Estimates for ideal, clean interfaces

Compound	Method	Remark	Result
Y2GeO5(10-1)/HgCdO2(100)	ML-predicted r2SCAN+rVV10	-	work per unit area to separate the interface into two free surfaces 0.9 J m⁻²
Y2C3(100)/TbAs(100)	ML-predicted r2SCAN+rVV10	-	work per unit area to separate the interface into two free surfaces 1.55 J m⁻²
ThRh3(110)/VN(100)	ML-predicted r2SCAN+rVV10	-	work per unit area to separate the interface into two free surfaces 3.02 J m⁻²
GdSb(100)/Ni3Sn4(001)	ML-predicted r2SCAN+rVV10	-	work per unit area to separate the interface into two free surfaces 1.48 J m⁻²
R-3m SrCN2(01-12) on Pnma MoO3(100)	ML-predicted r2SCAN+rVV10	-	work per unit area to separate the interface into two free surfaces 0.53 J m⁻²
LaRu2(100)/AlInP2(100) [zincblende (110)]	ML-predicted r2SCAN+rVV10	this method failed a lab check: work of separation	work per unit area to separate the interface into two free surfaces 2.59 J m⁻²
ZrTe(10-11)/Rh(111)	ML-predicted r2SCAN+rVV10	-	work per unit area to separate the interface into two free surfaces 3.72 J m⁻²
Pt(100)/ScPtSb(100)	ML-predicted r2SCAN+rVV10	this method failed a lab check: work of separation	work per unit area to separate the interface into two free surfaces 3.48 J m⁻²
P63/mmc Hf(10-11) on I4/mcm Mo5Ge3(110)	ML-predicted r2SCAN+rVV10	-	work per unit area to separate the interface into two free surfaces 4 J m⁻²
Nb5Si3(101)/W5Si3(101)	ML-predicted r2SCAN+rVV10	-	work per unit area to separate the interface into two free surfaces 4.84 J m⁻²
P63/mmc NiSb(10-11) on Im-3m Na(100)	ML-predicted r2SCAN+rVV10	-	work per unit area to separate the interface into two free surfaces 1.25 J m⁻²
ZnCN2(110)/hexagonal MoS2(0001)	ML-predicted r2SCAN+rVV10	-	work per unit area to separate the interface into two free surfaces 0.29 J m⁻²
ScTe(10-10)/NiMnSb(111)	ML-predicted r2SCAN+rVV10	-	work per unit area to separate the interface into two free surfaces 1.2 J m⁻²
Ba3SnO(100)/Li2Te(111)	ML-predicted r2SCAN+rVV10	this method failed a lab check: work of separation	work per unit area to separate the interface into two free surfaces 0.87 J m⁻²
P63mc CdS(11-20) on P61 In2Se3(10-10)	ML-predicted r2SCAN+rVV10	-	work per unit area to separate the interface into two free surfaces 0.94 J m⁻²
I4/mcm TiSb2(101) on P-3m1 SnSe2(0001)	ML-predicted r2SCAN+rVV10	this method failed a lab check: work of separation	work per unit area to separate the interface into two free surfaces 0.87 J m⁻²
Mg(0001) on LaAlO3(11−20) (rhombohedral perovskite structure)	ML-predicted r2SCAN+rVV10	this method failed a lab check: a work of adhesion's change between two substrates	reversible work per unit area to separate the interface into two free surfaces 0.91 J m⁻²
Ni2B(211)/Os(0001)	ML-predicted r2SCAN+rVV10	-	work per unit area to separate the interface into two free surfaces 5.15 J m⁻²
Co2AlSi2(0001)/LaMg2(111)	ML-predicted r2SCAN+rVV10	-	work per unit area to separate the interface into two free surfaces 3.02 J m⁻²
PtSi(101)/ScGe(010)	ML-predicted r2SCAN+rVV10	-	work per unit area to separate the interface into two free surfaces 2.95 J m⁻²
Cu2GeTe3(101)/LiCoO2(0001)	ML-predicted r2SCAN+rVV10	this method failed a lab check: work of separation	work per unit area to separate the interface into two free surfaces 0.52 J m⁻²
β-W(100)/YCu5(10-10)	ML-predicted r2SCAN+rVV10	-	work per unit area to separate the interface into two free surfaces 3.79 J m⁻²
TiSi2(010) (Cmcm)/Y2Ti2O7(100)	ML-predicted r2SCAN+rVV10	this method failed a lab check: work of separation	work per unit area to separate the interface into two free surfaces 1.62 J m⁻²
Gd2BiO2(001)/BaAu2P4(001)	ML-predicted r2SCAN+rVV10	this method failed a lab check: work of separation	work per unit area to separate the interface into two free surfaces 2.43 J m⁻²